monoclinic BiSbO2S (P21/c, No. 14) by ML-r2SCANh → estimated band gap 2.51 eV
trigonal Ta4Ti3FeMo9W3 (P3m1, No. 156) by ML-r²SCAN → estimated band gap 0.00 eV
hexagonal Y3HfMg3AlRu (P63mc, No. 186) by ML-r²SCAN → estimated band gap 0.00 eV
cubic Rh2Si (Fm-3m, No. 225) by ML-r²SCAN → estimated band gap 0.00 eV
orthorhombic CaPt2Ga (Pnma, No. 62) by ML-r²SCAN → estimated band gap 0.00 eV
cubic Li3NbTe4 (P-43m, No. 215) by ML-r²SCAN → estimated band gap 1.76 eV
orthorhombic Y4SnInN (Cmcm, No. 63) by ML-r2SCAN+rVV10 → estimated band gap 0.00 eV
Sr2Zn2Al (C2/c) by ML-r²SCAN → estimated band gap 0.00 eV